Estimated by a model fitted to DFT

With estimated r2SCAN+rVV10, we obtain for an antifluorite K₂Te(110)/orthorhombic CaZrO₃(010) stack a work of separation of 0.5 J/m2.
Calculations on a rhombohedral CrGeTe₃(0001)/rhombohedral InSe(0001) stack with estimated r2SCAN+rVV10 yield a work of separation of 0.27 J/m2.
Calculations on a cubic TiRu(111)/hexagonal Sm(0001) stack with estimated r2SCAN+rVV10 yield a work of separation of 3.89 J/m2.
Calculations on an α-MoB(001)/orthorhombic FeB(001) stack with estimated r2SCAN+rVV10 yield a work of separation of 3.9 J/m2.
With estimated r2SCAN+rVV10, we obtain for a cubic Nb₃Pt(111)/hexagonal ZnS(0001)A stack (remark: this method failed a lab check: work of separation) a work of separation of 2.7 J/m2.
Calculations on a C15 NdPt₂(111)/β-Ta₂N(0001) stack with estimated r2SCAN+rVV10 yield a work of separation of 4.17 J/m2.
With estimated r2SCAN+rVV10, we obtain for a γ′-Cu₃Al(001)/body-centered tetragonal In(101) stack a work of separation of 1.83 J/m2.
Calculations on a hexagonal Pt₂Si₃(0001)/hcp Tl(10-10) stack with estimated r2SCAN+rVV10 yield a work of separation of 1.41 J/m2.
With estimated r2SCAN+rVV10, we obtain for Cmcm CaTi2O4(001) on Fm-3m KI(100) (remark: this method failed a lab check: work of separation) a work of separation of 0.47 J/m2.
Calculations on a tetragonal Ta₂B(001)/cubic BaO(100) stack with estimated r2SCAN+rVV10 (remark: this method failed a lab check: work of separation) yield a work of separation of 1.39 J/m2.
Calculations on Pna21 CdP2(100) on Cmc21 Zn2PN3(100) with estimated r2SCAN+rVV10 yield a work of separation of 1.01 J/m2.
With estimated r2SCAN+rVV10, we obtain for a C15 MgCu₂(100)/M-LiTa₃O₈(110) stack (remark: this method failed a lab check: work of separation) a work of separation of 1 J/m2.
With estimated r2SCAN+rVV10, we obtain for a tetragonal LiOH(001)/orthorhombic ScAlN₂(010) [wurtzite (10-10)] stack a work of separation of 1.87 J/m2.
Calculations on a cubic Li₂S(110)/spinel Mg₂GeO₄(110) stack with estimated r2SCAN+rVV10 yield a work of separation of 1.76 J/m2.
Calculations on Pm-3m ScAl3(110) on Fm-3m NaCl(100) with estimated r2SCAN+rVV10 (remark: this method failed a lab check: work of separation) yield a work of separation of 0.46 J/m2.
With estimated r2SCAN+rVV10, we obtain for a rhombohedral NaInSe₂(11-20)/cubic ScF₃(110) stack a work of separation of 0.88 J/m2.